Estimated by a model fitted to DFT

Task: estimate the estimated HSE06 result for Cu_Ga–C_i in beta-Ga2O3 [C2/m, #12] (remark: shallow levels aren't counted).
Answer: trap level E_t − E_v (2+/1+) 1.01 eV

Task: estimate the surrogate HSE06 result for a vacancy of O next to interstitial vanadium (V, which isn't a vacancy) in wurtzite ZnO [P63mc].
Answer: binding energy (V_O^2+ + vanadium_i^3+ -> (V_O–vanadium_i)^5+, energy cost of separating the pair) -2.03 eV

Q: What does ML-estimated HSE06 give for Ca_B–Ti_B in hexagonal BN (remark: shallow levels aren't counted)?
A: The trap level E_t − E_v (1-/2-) is 5.32 eV.

Q: What does ML-HSE06 give for interstitial Li next to interstitial vanadium (V, which isn't a vacancy) in wurtzite GaN [P63mc] (remark: shallow levels aren't counted)?
A: The trap level E_t − E_v (4+/3+) is 0.84 eV.

Task: estimate the ML-HSE06 result for Sc_Si–O_i in 4H-SiC (remark: shallow levels aren't counted).
Answer: trap depth E_c − E_t (1+/0) 2.6 eV

Task: estimate the ML-HSE06 result for Y_Hf–V_Hf in monoclinic HfO2.
Answer: binding energy (Y_Hf^1- + V_Hf^0 -> (Y_Hf–V_Hf)^1-, energy cost of separating the pair) 0.32 eV

Q: What does ML-HSE06 give for Ge on Sn's site next to a vacancy of Sn in rutile SnO2 [P42/mnm]?
A: The binding energy (E_F = E_v + E_g/2, energy cost of separating the pair) is 0.58 eV.

Q: What does ML-predicted HSE06 give for Ag_W–Se_S in 2H-WS2 [P63/mmc, #194]?
A: The binding energy (neutral defects, energy cost of separating the pair) is 0.08 eV.

Task: estimate the ML-predicted HSE06 result for C_Ti–Mn_Sr in tetragonal SrTiO3.
Answer: binding energy (C_Ti^0 + Mn_Sr^1+ -> (C_Ti–Mn_Sr)^1+, energy cost of separating the pair) 0.31 eV

Q: What does ML-estimated HSE06 give for W_Ge–V_O in alpha-quartz GeO2?
A: The binding energy (neutral defects, energy cost of separating the pair) is 0.59 eV.

Task: estimate the ML-HSE06 result for Ga_O–Zr_In in bixbyite In2O3 (remark: shallow levels aren't counted).
Answer: trap depth E_c − E_t (2+/1+) 0.84 eV

Task: estimate the ML-predicted r2SCAN result for Ge_i diffusion in zincblende ZnSe [F-43m, #216] (+2 charge state).
Answer: migration barrier 0.89 eV

Q: What does surrogate HSE06 give for S_O–Si_Al in theta-Al2O3?
A: The binding energy (S_O^0 + Si_Al^1- -> (S_O–Si_Al)^1-, energy cost of separating the pair) is 0.75 eV.

Q: What does ML-predicted HSE06 give for P_Si–Na_i in alpha-quartz SiO2 (remark: shallow levels aren't counted)?
A: The trap level E_t − E_v (2+/0) is 4.39 eV.

Q: What does estimated HSE06 give for F_i–Ni_i in m-ZrO2 (remark: shallow levels aren't counted)?
A: The trap level E_t − E_v (1-/2-) is 5.2 eV.

Q: What does estimated r2SCAN give for F migration by the interstitial mechanism in Cu2O [Pn-3m] (cuprite, charge +1)?
A: The migration barrier is 0.87 eV.

Q: What does ML-estimated HSE06 give for F_O–Na_i in B1 MgO?
A: The binding energy (F_O^1+ + Na_i^1+ -> (F_O–Na_i)^2+, energy cost of separating the pair) is -0.45 eV.

Task: estimate the ML-estimated HSE06 result for Te_Ge–Zr_Ge in diamond-cubic Ge [Fd-3m, #227].
Answer: binding energy (neutral defects, energy cost of separating the pair) 0.34 eV

Task: estimate the ML-estimated HSE06 result for C on O's site next to Si on La's site in hexagonal La2O3 [P-3m1].
Answer: binding energy (C_O^2- + Si_La^1- -> (C_O–Si_La)^3-, energy cost of separating the pair) 0.94 eV

Task: estimate the surrogate HSE06 result for Al_Ca–Na_Ca in fluorite CaF2.
Answer: binding energy (Al_Ca^1+ + Na_Ca^1- -> (Al_Ca–Na_Ca)^0, energy cost of separating the pair) 0.62 eV

Task: estimate the estimated HSE06 result for As_O–C_Sc in C-type Sc2O3.
Answer: binding energy (As_O^5+ + C_Sc^1+ -> (As_O–C_Sc)^6+, energy cost of separating the pair) 1.77 eV

Task: estimate the ML-HSE06 result for C_Al–Y_Al in rhombohedral perovskite LaAlO3 (remark: shallow levels aren't counted).
Answer: trap depth E_c − E_t (1-/2-) 0.21 eV

Task: estimate the surrogate HSE06 result for Ga_Si–Be_i in diamond cubic Si.
Answer: binding energy (Ga_Si^1- + Be_i^0 -> (Ga_Si–Be_i)^1-, energy cost of separating the pair) 0.15 eV

Q: What does ML-estimated HSE06 give for Nb_Mo–Si_Mo in 2H-MoS2 (remark: shallow levels aren't counted)?
A: The trap level E_t − E_v (2-/3-) is 1.26 eV.

Q: What does ML-estimated HSE06 give for Zn on Ga's site next to interstitial Ga in zinc-blende GaAs [F-43m]?
A: The binding energy (p-type limit, E_F = E_v, energy cost of separating the pair) is 1.44 eV.

Q: What does ML-HSE06 give for Cd on Y's site next to interstitial N in cubic Y2O3 [Ia-3] (remark: shallow levels aren't counted)?
A: The trap level E_t − E_v (1+/0) is 2.18 eV.

Task: estimate the surrogate HSE06 result for La on Ga's site next to a vacancy of In in CuAu-I ordered InGaAs2 [P-4m2] (an ordered alloy).
Answer: binding energy (neutral defects, energy cost of separating the pair) 0.73 eV

Task: estimate the ML-HSE06 result for W on Al's site next to W on Al's site in wurtzite AlN [P63mc] (remark: shallow levels aren't counted).
Answer: trap level E_t − E_v (3+/2+) 1.93 eV

Task: estimate the surrogate HSE06 result for P-vacancy-assisted migration of P-site As in zincblende GaP [F-43m, #216] (+1 charge state).
Answer: migration barrier 2.86 eV

Q: What does ML-predicted HSE06 give for Ga_Si–Hf_Si in beta-Si3N4?
A: The binding energy (neutral defects, energy cost of separating the pair) is 0.08 eV.

Task: estimate the ML-HSE06 result for H_C–Zn_C in cubic diamond (C) (remark: shallow levels aren't counted).
Answer: trap level E_t − E_v (0/1-) 1.74 eV

Task: estimate the ML-predicted HSE06 result for the F interstitial neighboring the vanadium interstitial in cubic BAs [F-43m, #216] (remark: shallow levels aren't counted).
Answer: trap level E_t − E_v (2+/0) 0 eV